# Machine-learning estimates for possibly hypothetical materials (not calculations)

With ML-HSE06, we obtain for amorphous Si0.91La0.09O1.55N0.27 (remark: a learned potential made the glass) an estimated gap with tail states of 4.8 eV.
With ML-HSE06, we obtain for amorphous Ge11Si12Te77 (at.%) (remark: a learned potential made the glass) an estimated gap without tail states of 1.4 eV.
Calculations on amorphous Ge8Sb11Te7S74 (at.%) with ML-HSE06 (remark: a learned potential made the glass) yield an estimated gap without tail states of 2.2 eV.
With ML-HSE06, we obtain for amorphous Al2O3–SiO2–Ta2O5 (43.6 mol% Al2O3, 49.6 mol% SiO2, 6.8 mol% Ta2O5) (remark: a learned potential made the glass) an estimated gap with tail states of 5.3 eV.
Calculations on amorphous Si11As5S55Se29 with ML-HSE06 (remark: a learned potential made the glass) yield an estimated gap without tail states of 2.8 eV.
With ML-r2SCAN+D3, we obtain for amorphous Ge23Sb11Te11S55 (at.%) (remark: a learned potential made the glass) an estimated gap without tail states of 1.9 eV.
Calculations on amorphous MgO–Y2O3–SiO2 (68.2 mol% MgO, 15.6 mol% Y2O3, 16.2 mol% SiO2) with ML-r2SCAN (remark: a learned potential made the glass) yield an estimated gap with tail states of 3.9 eV.
With ML-HSE06, we obtain for amorphous SiO2–Y2O3–La2O3 (80.2 mol% SiO2, 12 mol% Y2O3, 7.8 mol% La2O3) (remark: a learned potential made the glass) an estimated gap with tail states of 5.8 eV.
With ML-r2SCAN, we obtain for amorphous SrO–SiO2–La2O3 (56.9 mol% SrO, 41.6 mol% SiO2, 1.5 mol% La2O3) (remark: a learned potential made the glass) an estimated gap with tail states of 4.1 eV.
Calculations on amorphous As16S84 (at.%) with ML-HSE06 (remark: a learned potential made the glass) yield an estimated gap without tail states of 3.0 eV.
Calculations on amorphous SrO–SiO2–La2O3 (62.6 mol% SrO, 34.9 mol% SiO2, 2.6 mol% La2O3) with ML-HSE06 (remark: a learned potential made the glass) yield an estimated gap with tail states of 4.9 eV.
Calculations on amorphous SiO2–Y2O3 (96.4 mol% SiO2, 3.6 mol% Y2O3) with ML-HSE06 (remark: a learned potential made the glass) yield an estimated gap with tail states of 6.3 eV.
Calculations on amorphous Sb16Al7Se77 with ML-HSE06 (remark: a learned potential made the glass) yield an estimated gap without tail states of 1.6 eV.
With ML-r2SCAN, we obtain for amorphous SiO2–Sc2O3 (80.2 mol% SiO2, 19.8 mol% Sc2O3) (remark: a learned potential made the glass) an estimated gap with tail states of 4.3 eV.
With ML-r2SCAN, we obtain for amorphous Ge0.78Sc0.22O1.67N0.15 (remark: a learned potential made the glass) an estimated gap with tail states of 3.2 eV.
Calculations on amorphous Si45La29Al26 oxide with ML-HSE06 (remark: a learned potential made the glass) yield an estimated gap with tail states of 5.7 eV.